Machine-learning estimates, not calculations

Within ML-predicted HSE06, the As_O substitutional defect next to a single S atom replacing O in ZrSiO4 [I41/amd] is found to have a neutral binding energy of 0.66 eV.
Within ML-predicted HSE06, Na at an In site beside Ba at a Ga site in InGaZnO4 [P2/m] (an ordered alloy) (remark: shallow levels aren't counted) is found to have a ε(-1/-2) referenced to the valence band edge of 1.39 eV.
Within ML-HSE06, the O interstitial immediately neighbouring a single Co interstitial in c-Si is found to have a neutral complex dissociation energy of 0.39 eV.
Within ML-HSE06, Zn at a Ga site next to a F atom at an interstitial site in zinc-blende GaAs [F-43m] (remark: shallow levels aren't counted) is found to have a thermodynamic 0/-2 level above the valence band of 0.61 eV.
The nearest-neighbour configuration of a single Cu interstitial and a single Al atom replacing Ge in rutile GeO2 was studied in ML-estimated HSE06 (remark: shallow levels aren't counted), where its ε(+2/+1) referenced to the valence band edge equals 0.35 eV.
Within estimated r²SCAN, vanadium migration by the vacancy mechanism in SiC [P63mc] (4H, on Si's site, paired with a vacancy of Si, charge -1) is found to have a migration barrier of 4.6 eV.
A Se_N substitution next to interstitial N in beta-Si3N4 was studied in ML-predicted HSE06 (remark: shallow levels aren't counted), where its +1/0 transition level relative to the CBM (downward) equals 4.6 eV.
Within ML-estimated HSE06, the C_Y-Zr_Y pair in cubic Y2O3 is found to have a binding energy at E_F = the conduction band's bottom of 1.16 eV.